Predictions of a model fitted to DFT for known or invented materials (not simulated directly).

TlCr2Se4 in Fd-3m, neutral V_Tl center, Tl-rich | ML-r²SCAN | ΔE_f 1.3 eV
ZrSe2 monolayer/Re(10-10) | ML-r²SCAN+rVV10 with HSE06 band edges (remark: this method failed a lab check) | n-type Schottky barrier 0.4 eV
amorphous Si83Ta17 oxynitride with 14% N | ML-r²SCAN (remark: a learned potential made the glass) | energy of formation -2.6 eV/atom
In0.0625Ga0.9375As/In0.5625Al0.4375P on GaAs(110) | ML-HSE06 with spin–orbit coupling (remark: this method failed a lab check) | valence band lineup (first layer measured from the second layer) 0.7 eV
C15 ZrW2(111)/rhombohedral Ge4As2Te7(0001) interface | ML-r²SCAN+rVV10 with HSE06 band edges (remark: this method failed a lab check) | n-type Schottky barrier 0.1 eV
Sr7(CN2)3F8 in P-1 | ML-r²SCANh | ε_s 8
Au in Fm-3m, dilute Mg solute | ML-r²SCAN | solution enthalpy referenced to the pure solute element -1.6 eV
fcc Au(100) grown on tetragonal Tb2O2Te(102) | ML-r²SCAN+rVV10 (remark: this method failed a lab check) | work of separation 1.2 J/m2
C15H8Cl3NO2 in Cc | ML-r²SCAN+rVV10 | conduction-band effective mass 7 m_0
NiPtPb2 in P-3m1 | ML-r²SCAN | formation energy -0.1 eV/atom
amorphous Ge3S94Sb3 | ML-r²SCAN+rVV10 (remark: a learned potential made the glass) | formation energy E_f 0.0 eV/atom
K3Mg2PaSe6 in C2/m, interstitial K | ML-DD-RSH-CAM (remark: further charges may be stable) | (0/1+) CTL above the VBM 2.9 eV